Machine-learning estimates, not calculations

With ML-HSE06, we obtain for a S_As substitution beside barium at a gallium site in zinc-blende GaAs in F-43m a binding energy (positive if they attract) (Ba_Ga(-1) + S_As(+1) → Ba_Ga–S_As(0)) of 0.93 eV.